At the ML-r²SCAN level, orthorhombic TiTa₂Ge₆ in C222 shows an Im ε_inter at ħω = 2 eV of 29.9. According to ML-r²SCAN, rhombohedral Sr₂MgW₃O₁₂ in R3̄m has a pressure coefficient of the band gap dE_g/dP of 19 meV/GPa. At the ML-r²SCAN level, CrPt4Ru in C2/m shows a fraction of incident sunlight absorbed by an opaque specimen of 26.0 %. At the ML-r2SCAN+rVV10 level, In(001) (I4/mmm) grown on PdSb₂(110) (Pa3̄) shows a contact potential V_c of -0.48 eV. At the ML-r²SCAN level, orthorhombic MgTiO₃ in Imma shows a predicted smallest direct gap of 3.01 eV. According to ML-r2SCAN+rVV10, TiN(001) on an antifluorite-structured Li₂O(110) substrate (remark: this method failed a lab check) has a contact angle of 115 °. At the ML-r²SCAN level, cubic Mg₂Sb₂O₇ in Fd3̄m (at 300 K) shows a lattice thermal conductivity at a crystallite size of 100 nm of 2.92 W m-1 K-1. At the ML-r2SCAN+rVV10 level, Ca4SnTe5 in I4/mmm shows a volume per atom of 32.4 Å3/atom. According to ML-HSE06, orthorhombic Al₅As₃Se₃ in Pmm2 has an optical index n of 2.57. At the ML-r2SCAN+rVV10 level, Rh₂S₃(100) (Pbcn) grown on SrO(100) (Fm3̄m) shows a minimum distance across the interface d_min of 2.38 angstrom. According to ML-r²SCAN, orthorhombic La₃P₂Pd₂Si₄ in Immm has an Im ε_inter at ħω = 1.5 eV of 15.3. According to ML-r²SCAN, cubic Nb₃Ni₂Si in Fd3̄m has an energy by which FM order is favored over the best competing order of 5 meV per magnetic atom. According to ML-r2SCAN+U, CaGaCd2O6 in Pmn21 has a N(E_F) including spin-orbit coupling of 0.321 per eV per atom. At the ML-r2SCAN with HSE06 band edges level, the ZrNi/GaP(110) interface (remark: this method failed a lab check) shows a p-SBH of 1.12 eV. According to ML-r2SCAN+rVV10, RuO₂(100) (P4₂/mnm) grown on NaTlO₂(101̄4) (R3̄m) has an interface dipole Δ of 1.81 eV. At the ML-r²SCAN level, CrSc6Ga5 in Cmmm shows a Young modulus of 106 GPa. According to ML-r²SCAN, monoclinic Co₃Ni₂Fe₄ in C2/m has a spin polarization of the current of 78 %. At the ML-r²SCAN level, Y4Rh7Sb6 in Im-3m shows a L* of 75.6. According to ML-r2SCAN shifted to the HSE06 gap + spin-orbit coupling, rhombohedral KNa₂BiBr₆ in R3 has an absorption coefficient at 589 nm from direct transitions of 0.0 per μm. At the ML-r²SCAN level, Ba4Sr2Fe3N6 in I4/mmm shows a predicted band gap volume deformation potential of 0.74 eV. At the ML-r²SCAN level, orthorhombic Ba₃RuCu in Pmmn shows a reflectivity at 550 nm of 48.5 %. At the ML-r2SCAN+rVV10 level, Pt(001) on a C(111) (diamond type) substrate (remark: this method failed a lab check) shows a W_ad (capped at 2γ_metal) of 2.21 J m-2. At the ML-r²SCAN level, Y5Ti5Al4As2 in Amm2 shows a cohesive energy per atom of 4.68 eV atom⁻¹. At the ML-r²SCAN level, Mn3Pd12In in P4/mmm shows a second-order elastic constant C13 of 145 GPa.